# Approximate values from a learned model (not calculations)

C$_{12}$H$_{12}$Sn$_2$N$_2$O$_{10}$ in #2 | ML-r²SCAN+rVV10 shifted to the HSE06 gap | predicted E$_{onset}$ − E$_g$ 0.072 eV
VTm$_3$O$_6$ in #148 | ML-r²SCAN+U shifted to the HSE06 gap (remark: 4f levels left out) | predicted E$_{onset}$ − E$_g$ 0.198 eV
GaSrKF$_6$ in #149 | ML-r²SCAN shifted to the HSE06 gap | predicted E$_{onset}$ − E$_g$ 0.267 eV
In$_3$Cs$_9$Si$_2$BP$_7$ in #1 | ML-r²SCAN+rVV10 shifted to the HSE06 gap | predicted E$_{onset}$ − E$_g$ 0.138 eV
Rh$_2$Rb$_3$Br$_9$ in #194 | ML-r²SCAN shifted to the HSE06 gap with spin–orbit coupling | predicted E$_{onset}$ − E$_g$ 0.179 eV
Mn$_2$CaS$_3$ in #63 | ML-r²SCAN+rVV10 shifted to the HSE06 gap | predicted E$_{onset}$ − E$_g$ 0.402 eV
MnZn$_2$CaF$_8$ in #82 | ML-r²SCAN+U shifted to the HSE06 gap | predicted E$_{onset}$ − E$_g$ 1.144 eV
BiCd$_2$SbO$_6$ in #12 | ML-r²SCAN+U shifted to the HSE06 gap | predicted E$_{onset}$ − E$_g$ 0.714 eV
BiThLiTe in #164 | ML-r²SCAN shifted to the HSE06 gap | predicted E$_{onset}$ − E$_g$ 0.576 eV
Ag$_6$GaIn$_3$B$_2$S$_{12}$ in #58 | ML-r²SCAN shifted to the HSE06 gap | predicted E$_{onset}$ − E$_g$ 0.336 eV
Pb$_2$SbO$_3$Br in #150 | ML-r²SCAN shifted to the HSE06 gap | predicted E$_{onset}$ − E$_g$ 0.218 eV
ScTl$_2$F$_5$ in #15 | ML-r²SCAN shifted to the HSE06 gap | predicted E$_{onset}$ − E$_g$ 0.189 eV
C$_{22}$H$_{16}$N$_6$Po$_{10}$Zn in #2 | ML-r²SCAN+rVV10 shifted to the HSE06 gap | predicted E$_{onset}$ − E$_g$ 0.185 eV
Al$_6$Mg$_5$O$_{14}$ in #136 | ML-r²SCAN shifted to the HSE06 gap | predicted E$_{onset}$ − E$_g$ 0.161 eV
GaCsH$_4$ in #62 | ML-r²SCAN shifted to the HSE06 gap | predicted E$_{onset}$ − E$_g$ 0.125 eV
AgCu$_3$ZnMn$_3$B$_4$Se$_{12}$ in #1 | ML-r²SCAN shifted to the HSE06 gap | predicted E$_{onset}$ − E$_g$ 0.193 eV
Ag2PrCl5 in C2/c | ML-r²SCAN+rVV10 shifted to the HSE06 gap (remark: 4f levels left out) | predicted E$_{onset}$ − E$_g$ 0.291 eV
C6H6Pb4Fe in C2/c | ML-r²SCAN+rVV10 shifted to the HSE06 gap | predicted E$_{onset}$ − E$_g$ 0.260 eV
Sr3MnW2O9 in P-3m1 | ML-r²SCAN+U shifted to the HSE06 gap | predicted E$_{onset}$ − E$_g$ 0.465 eV
SrKSbO$_4$ in #107 | ML-r²SCAN shifted to the HSE06 gap | predicted E$_{onset}$ − E$_g$ 0.714 eV
C$_{14}$H$_{12}$MnPa$_2$O$_4$S in #2 | ML-r²SCAN+rVV10 shifted to the HSE06 gap | predicted E$_{onset}$ − E$_g$ 0.055 eV
TcCs$_{13}$H$_2$Br$_{21}$ in #33 | ML-r²SCAN+rVV10 shifted to the HSE06 gap | predicted E$_{onset}$ − E$_g$ 0.311 eV
Na2CaOsN4 in I-42m | ML-r²SCAN shifted to the HSE06 gap | predicted E$_{onset}$ − E$_g$ 0.305 eV
CoBaO$_2$ in #152 | ML-r²SCAN+U shifted to the HSE06 gap | predicted E$_{onset}$ − E$_g$ 0.237 eV
BaNa$_4$Si$_2$Te$_6$ in #5 | ML-r²SCAN+rVV10 shifted to the HSE06 gap | predicted E$_{onset}$ − E$_g$ 0.228 eV
ZnBaF$_4$ in #140 | ML-r²SCAN shifted to the HSE06 gap | predicted E$_{onset}$ − E$_g$ 0.625 eV
ScPSe$_4$ in #2 | ML-r²SCAN+rVV10 shifted to the HSE06 gap | predicted E$_{onset}$ − E$_g$ 0.304 eV
CuLa$_3$S$_6$ in #11 | ML-r²SCAN+rVV10 shifted to the HSE06 gap | predicted E$_{onset}$ − E$_g$ 0.142 eV
ZnSi$_4$As$_2$SO$_{15}$ in #62 | ML-r²SCAN shifted to the HSE06 gap | predicted E$_{onset}$ − E$_g$ 0.358 eV
NaRbP$_2$S$_4$ in #5 | ML-r²SCAN+rVV10 shifted to the HSE06 gap | predicted E$_{onset}$ − E$_g$ 0.172 eV
TaFrBr$_6$ in #15 | ML-r²SCAN+rVV10 shifted to the HSE06 gap | predicted E$_{onset}$ − E$_g$ 0.098 eV
MgAu2F8 in C2/m | ML-r²SCAN+rVV10 shifted to the HSE06 gap | predicted E$_{onset}$ − E$_g$ 0.352 eV